crystal	symmetry	case	theory	result
Ga7AlSb8	F-43m	-	ML-r²SCAN	isotopically pure average lattice thermal conductivity at 300 K (r2SCAN, BTE) 36 W/m-K
SnCuF6	P-1	300 K	ML-r²SCAN	isotopically pure lattice thermal conductivity 3.9 W/m-K
BaGaGeH	P3m1	-	ML-r²SCAN	isotopically pure average lattice thermal conductivity at 300 K (r2SCAN, BTE) 7.8 W/m-K
ordered Mg0.4Cd0.2Zn0.4S	C2	temperature: 300	ML-r2SCAN+rVV10	isotopically pure average lattice thermal conductivity at 300 K (r2SCAN, BTE) 9.0 W/m-K
PbNd4Ge2O12	C2/m	temperature: 300	ML-r²SCAN	isotopically pure average lattice thermal conductivity at 300 K (r2SCAN, BTE) 4.4 W/m-K
Cu5LiAs2S8	Pm	temperature: 300	ML-r²SCAN	isotopically pure average lattice thermal conductivity at 300 K (r2SCAN, BTE) 2.56 W/m-K
BiSrBS4	P-1	300 K	ML-r2SCAN+rVV10	isotopically pure lattice thermal conductivity 1.00 W/m-K
BaAgTe2	P21/c	-	ML-r²SCAN	isotopically pure average lattice thermal conductivity at 300 K (r2SCAN, BTE) 0.47 W/m-K
NpCuSe2	P21/c	-	ML-r²SCAN	isotopically pure average lattice thermal conductivity at 300 K (r2SCAN, BTE) 1.36 W/m-K
ZnBe5Te6	P3m1	at 300 K	ML-r2SCAN+rVV10	isotopically pure lattice thermal conductivity 33 W/m-K
Zr6Li4BrN9	C2/c	300 K	ML-r²SCAN	isotopically pure lattice thermal conductivity 5.4 W/m-K
V4Cs2O9	I-42d	300 K	ML-r2SCAN+U	isotopically pure lattice thermal conductivity 1.11 W/m-K
Ir7SnCuSc4Se11	R3	temperature: 300	ML-r2SCAN+rVV10	isotopically pure average lattice thermal conductivity at 300 K (r2SCAN, BTE) 0.89 W/m-K
Al2NiO4	P21/c	-	ML-r²SCAN	isotopically pure average lattice thermal conductivity at 300 K (r2SCAN, BTE) 10.0 W/m-K
MgV2O4	P42/mbc	temperature: 300	ML-r²SCAN	isotopically pure average lattice thermal conductivity at 300 K (r2SCAN, BTE) 23.9 W/m-K
ordered K0.5Na0.5BiTi2O6	Amm2	300 K	ML-r²SCAN	isotopically pure lattice thermal conductivity 2.72 W/m-K